formula & space group & system & theory & remark & result \\
\hline
amorphous Hf77Co17In6 oxynitride with 30% N & - & - & ML-r2SCAN & a learned potential made the glass & static relative permittivity εr 22.0 \\
monoclinic Ga4GePbS8(1 0 0) & C2/m, #12 & from the bulk band edges & ML-HSE06 & - & valence band maximum below the vacuum level 5.91 eV \\
Cmcm CaSO4(100) on F-43m BN(100), fit 2 & - & - & ML-r²SCAN+rVV10 with HSE06 band edges & - & valence band discontinuity ΔEv (positive if higher in CaSO4) -2.74 eV \\
tetragonal PbTiO3(100)/tetragonal BaTiO3(110) & - & - & ML-r²SCAN+rVV10 & this method failed a lab check & work of separation (WoS) 1.60 J/m2 \\